Q: What does ML-HSE06+SOC give for Al0.4375Ga0.5625As0.625P0.375/AlAs on GaAs(001) (remark: this method failed a lab check)?
A: The conduction band lineup (second layer measured from the first layer) is -0.1 eV.

Q: What does ML-HSE06+SOC give for the GaAs/AlAsP (P content 87.5%) heterojunction, (001) orientation, at the in-plane lattice constant of InAs0.8125P0.1875 (remark: this method failed a lab check)?
A: The conduction band lineup (second layer measured from the first layer) is 0.2 eV.

Q: What does ML-HSE06+SOC give for the InP/AlGaAs (Al content 87.5%) heterojunction, (001) orientation, at the in-plane lattice constant of GaAs (remark: this method failed a lab check)?
A: The conduction band lineup (second layer measured from the first layer) is 0.4 eV.

Task: estimate the ML-HSE06+SOC result for InAs0.5P0.5/In0.9375Ga0.0625As0.3125P0.6875 on InP(001) (remark: this method failed a lab check).
Answer: conduction band lineup (second layer measured from the first layer) 0.1 eV